Properties predicted by machine learning for known or invented materials

When a neutral missing calcium atom in Ca$_{2}$SbO$_{3}$N (Pnma) (at the Ca-rich extreme) is calculated with ML-r²SCAN, the formation energy is 7.65 eV.

We ran ML-r²SCAN on Ru$_{2}$Sb$_{3}$As (Pm) and found that its shear modulus is 89 GPa.

We ran ML-r²SCAN+rVV10 with HSE06 band edges on a ZrW$_{2}$ (111)/ferroelectric orthorhombic ZrO$_{2}$ (100) Schottky contact (remark: this method failed a lab check) and found that its electron barrier is 1.18 eV.

When LaHf2N3 (Cmmm) is calculated with ML-r²SCAN, quasi-harmonic to first order, the mean linear thermal expansion at 300 K by r2SCAN is 6.9 10⁻⁶/K.

We ran ML-r²SCAN+rVV10 on 1L BiOCl contacted by Os (0001) and found that its unrelaxed work of separation is 0.46 J/m².

We ran ML-r²SCAN+rVV10 on CuAu (101) on ZrO2-terminated BaZrO$_{3}$ (001) (cubic perovskite structure) (remark: this method failed a lab check) and found that its work of separation is 1.04 J/m².

When amorphous Al32La31Hf30Ta7 oxide is calculated with ML-r²SCAN+rVV10 (remark: a learned potential made the glass), the Young's modulus is 112 GPa.

When a neutral missing bismuth atom in BiZr$_{8}$Te$_{15}$ (Pm) (at the Bi-rich extreme) is calculated with ML-r²SCAN, the formation energy is 0.17 eV.

When Bi$_{2}$OSe$_{2}$ (Ibam) is calculated with ML-HSE, the electronic permittivity is 12.6.

We ran an ML model of the study of adsorption in HSE06 (starting from r²SCAN+rVV10's structures) on the (105) facet of uranium iron boride (UFe6B2) (Immm) and found that its adsorption energy of O by HSE06 is -1.86 eV.

When Ba$_{2}$YCu$_{2}$GaO$_{7}$ (Ima2) is calculated with ML-r²SCAN and HSE06, the electronic permittivity is 4.29.

When the interface of In$_{0.3125}$Ga$_{0.6875}$N with ZnO on a (10$\bar{1}$0) In$_{0.3125}$Al$_{0.6875}$N substrate is calculated with ML-HSE06 + SOC (remark: this method failed a lab check), the electron barrier from the first layer into the second is 0.38 eV.